Estimated by a model fitted to DFT

Calculations on one Ti atom in place of a host Ga atom in the first coordination shell of C substituting for Ga in β-Ga2O3 [C2/m] with ML-HSE06 yield a binding energy associated with C_Ga(+1) + Ti_Ga(0) → C_Ga–Ti_Ga(+1) of 0.31 eV.
With estimated HSE06, we obtain for the In_Ce substitutional defect with the Ag_Ce substitutional defect as its nearest neighbour in fluorite CeO2 a binding energy (positive if they attract) (Ag_Ce(-1) + In_Ce(-1) → Ag_Ce–In_Ce(-2)) of 0.49 eV.